Surrogate-model predictions

{"compound": "monoclinic HfO2", "space_group": "P21/c", "system": "Br–W defect pair (Br_O–W_Hf)", "method": "ML-estimated HSE06", "binding energy of the complex for (Br_O–W_Hf)^{0} from Br_O^{+} + W_Hf^{-} (positive means attraction) [eV]": 1}